The ML-estimated bulk modulus B of CrCO<sub>2</sub> equals 98 gigapascals. HgSe<sub>0.23</sub>S<sub>0.77</sub> is known to have a room-temperature ML-estimated bulk modulus of 56 GPa. TiScIrC displays an ML-estimated bulk modulus of 170 gigapascals. Per our discussion, Zn<sub>2</sub>Sb<sub>5</sub> has an ML-estimated bulk modulus of 46 GPa.